Rough figures, taken from calculations and perturbed at random

α-alumina, Y(Al)-C(O) complex
functional: approximate HSE06
remark: C_O–Y_Al(-2) has rearranged away from the named sites
transition level ε(-/2-) measured from the VBM: 5.51 eV

alpha-quartz SiO2 [P3221], C on O's site next to interstitial F
functional: approximate HSE06
remark: C_O–F_i can rearrange into a lower defect
transition level ε(0/-) measured from the VBM: 5.7 eV

zinc-blende GaAs [F-43m], Cu on Ga's site next to Si on As's site
functional: approximate HSE06
remark: Cu_Ga–Si_As can rearrange into a lower defect
transition level ε(2-/3-) measured from the VBM: 1.62 eV

HZO (HfZrO₄) [Pc], Y(Hf)-Y(Hf) complex, long-range-ordered alloy
functional: approximate HSE06
remark: the host may rearrange around Y_Hf–Y_Hf(+1)
transition level ε(+/0) measured from the VBM: 0.73 eV

wurtzite aluminum nitride, Zn(Al)-Ca(Al) complex
functional: approximate HSE06
transition level ε(-/2-) measured from the VBM: 2.23 eV

4H-silicon carbide, Mg(Si)-Ge(Si) complex
functional: approximate HSE06
transition level ε(+/0) measured from the VBM: 0.55 eV

diamond cubic silicon [Fd3̄m], Feᵢ-In(Si) complex
functional: approximate HSE06
transition level ε(+/0) measured from the VBM: 0.27 eV

HfO2 [Pca21], Mg on Hf's site next to Y on Hf's site
functional: approximate HSE06
transition level ε(-/3-) measured from the VBM: 1.79 eV

wurtzite gallium nitride, Mn(Ga)-In(Ga) complex
functional: approximate HSE06
transition level ε(+/0) measured from the VBM: 0.85 eV

h-boron nitride, Si(B)-O(N) complex
functional: approximate HSE06
remark: O_N–Si_B(-2) may not be converged
transition level ε(0/2-) measured from the VBM: 5.37 eV

m-zirconia, Mg(Zr) center
functional: approximate HSE06
transition level ε(0/2-) measured from the VBM: 1.32 eV